# Estimates from a network trained on simulations for materials that may not exist (not calculations)

[ML-r²SCAN+rVV10 with HSE06 band edges] R-3m Ti5Al2C3(0001) on Fm-3m Li3Sb(100), fit 4 (remark: this method failed a lab check): n-type barrier height = 0.1 eV
[ML-r²SCAN+rVV10 with HSE06 band edges] rhombohedral Bi₂Se₃(0001) covered by rhombohedral Ni₃S₂(101̄1) (remark: this method failed a lab check): n-type barrier height = -0.8 eV